Machine-learning estimates, not calculations

SiC in F-43m, Cd migration by the vacancy mechanism, 3C, on C's site, paired with a vacancy of C, charge 0 by estimated r2SCAN → kinetic barrier to long-range diffusion 5.83 eV
ZrO2, diffusing As interstitials [+5], tetragonal by estimated r2SCAN → diffusion barrier 2.82 eV